Rough figures, taken from calculations and perturbed at random.

For the (V(Al) + V(O)) complex in α-Al2O3 (remark: v_Al–v_O(+3) can rearrange into a lower defect; the host may rearrange around v_Al–v_O(+3); the host may rearrange around v_Al(+1); v_Al can rearrange into a lower defect), the approximate PBE0 binding energy Eb (V(Al)⁺¹ + V(O)⁺² ⇌ (V(Al)–V(O))⁺³, positive = bound) is about 1.5 eV.
The binding energy Eb (n-type limit, EF = Ec, positive = bound) for the (In(Hf) + Si(Hf)) complex in monoclinic HfO2 (P21/c) (remark: some electrons of In_Hf–Si_Hf(-3) may be the host's own; some electrons of Si_Hf(-2) may be the host's own), according to approximate DFT-HSE06, is -0.3 eV.
Entry for C on N's site next to Mg on B's site in BN (F-43m): approximate DFT-HSE06 binding energy Eb (C(N)⁰ + Mg(B)⁰ ⇌ (C(N)–Mg(B))⁰, positive = bound) = 1.90 eV.
For the (Si(Zn) + V(O)) complex in ZnO (remark: Si_Zn–v_O(+4) may not be converged), approximate DFT-HSE06 gives the binding energy Eb (p-type limit, EF = Ev, positive = bound) as about -1.58 eV.
